Surrogate-model predictions

At the ML-r2SCAN+rVV10 level, the PtIn2(111)/Ag(110) interface shows a work of separation W_sep of 1.98 J/m2.
According to ML-r2SCAN+rVV10, the Nb5Te4(100)/K2Te(111) interface (remark: this method failed a lab check: work of separation) has a work of separation W_sep of 0.21 J/m2.